Estimates for ideal, clean interfaces

## α-Co<sub>2</sub>Si(101)/tetragonal MgSiAs<sub>2</sub>(110)
ML-r2SCAN+rVV10 results
remark: this method failed a lab check: work of separation
work of separation: 2.58 J/m^2

## P63/mmc CuS(0001) on Pm-3m ScAl3(111)
ML-r2SCAN+rVV10 results
work of separation: 1.93 J/m^2